{"formula": "Mg3Mn3CuB8O22", "sg": "P-1", "case": "at 300 K", "xc": "ML-r2SCAN+U", "lattice contribution to thermal conductivity in the isotopically pure limit [W/m·K]": 11}
{"formula": "tetragonal BeThN2", "sg": "I4_1/amd", "xc": "ML-DFT (r2SCAN)", "conduction-band effective mass [m0]": 0.5}